# Values estimated by a neural network (not simulated directly)

crystal	symmetry	case	theory	remark	ionization energy [eV]
CoSn(BO3)2	R-3	(0001) surface, from the bulk band edges	ML-r2SCAN+U	-	5.9
Na2ZnSe2	Ibam	(110) surface, from the bulk band edges	ML-HSE06	-	4.4
CsErTe3Zn (0 1 0) surface	P-1	from the bulk band edges	ML-HSE06	4f levels left out	3.1
SnB2O4	C2/c	(10-1) surface, from the bulk band edges	ML-HSE06	-	6.2
Ca3N4Sc2 (1 1 0) surface	C2/c	from the bulk band edges	ML-HSE06	-	3.1
LaNbO4 (lanthanum niobate)	C2/c	(1 1 -1) surface plane, from the bulk band edges	ML-r²SCAN	-	5.5
BiCl4Cu (0 0 1) surface	P4122	from the bulk band edges	ML-HSE06	-	6.8
AlLaSSe2 (0 1 0) surface	Pca21	from the bulk band edges	ML-HSE06	-	6.8
AsPSnZn (0 0 1) surface	I212121	from the bulk band edges	ML-r2SCAN+rVV10	-	5.1
Ag3Te3Y (11-20) surface	R-3	from the bulk band edges	ML-r2SCAN+rVV10	-	5.1
ordered In0.5Ga1.5S3 (0 0 1) surface	P21/m	from the bulk band edges	ML-HSE06	-	6.8
Hf5O24Sn7 (3 -1 0) surface	P1	from the bulk band edges	ML-r²SCAN	-	7.6
Mn3O8 (0 0 1) surface	C2/m	from the bulk band edges	ML-HSE06	-	8.5
ScIrSe	P213	(100) surface, from the bulk band edges	ML-r²SCAN	-	4.2
Cu4O3	I41/amd	(001) surface, from the bulk band edges	ML-r²SCAN	-	5.3
K4O4Pb (1 1 -1) surface	P21/c	from the bulk band edges	ML-r2SCAN+rVV10	-	4.0